Rough figures, taken from calculations and perturbed at random

Calculations on a complex of indium replacing a hafnium atom and substitutional sulfur on the oxygen sublattice in m-HfO2 with approximate HSE06 (remark: a level of In_Hf–S_O may be missing) yield an energy released by the reaction In_Hf(-1) + S_O(0) → In_Hf–S_O(-1) of 0.78 eV.

Calculations on Mg interstitial with charge +2 in hexagonal La2O3 with approximate r2SCAN (remark: The lowest form's or the saddle's largest moves, in the smaller cell and then in HSE06, add up to over 0.8 Å, so HSE06's value is less sure) yield a migration barrier (within the (0 0 1) plane) of 0.63 eV.

With approximate HSE06, we obtain for a H_i interstitial beside a P_Ge substitution in alpha-quartz GeO2 (remark: the host may rearrange around P_Ge–H_i(0)) a binding energy with pair and constituents neutral of 2.02 eV.

Calculations on a nearest-neighbor pair of C on the Al site and a C_Al substitution in alpha-Al2O3 in R-3c with approximate HSE06 (remark: the host may rearrange around C_Al–C_Al(0); C_Al–C_Al(0) may not be converged) yield a thermodynamic 0/-2 level above the valence band of 5.1 eV.

With approximate HSE06, we obtain for Al on B's site next to Be on B's site in bulk hexagonal BN a binding energy with the Fermi level at the valence band's top of 0.54 eV.

Calculations on a complex of S at a N site and a V_N vacancy in wurtzite AlN in P63mc with approximate HSE06 yield an energy released by the reaction S_N(+1) + v_N(+1) → S_N–v_N(+2) of -0.19 eV.

Calculations on a substitutional vanadium impurity at the Si site complexed with a substitutional F impurity at the C site in 4H-SiC in P63mc with approximate hybrid DFT (HSE06) (remark: F_C–vanadium_Si(+4) may not be converged) yield a binding energy (positive if they attract) (Fermi level at the valence band's top) of -0.08 eV.

With approximate HSE06, we obtain for the 1NN complex of the C_N substitutional defect with the Mn-on-Ga substitution in wurtzite GaN in P63mc a fixed-charge binding energy for C_N(0) + Mn_Ga(+1) → C_N–Mn_Ga(+1) of 1.87 eV.